Surrogate-model predictions

{"compound": "Chevrel-phase Mo3Te4 (01-12) grown on pyrite-type PdAs2 (110)", "method": "ML-r2SCAN+rVV10", "interfacial work of separation [J m-2]": 0.8}
{"compound": "hexagonal Ta5N6 (10-10) grown on C49 ZrSi2 (021)", "method": "ML-r2SCAN+rVV10", "interfacial work of separation [J m-2]": 2.9}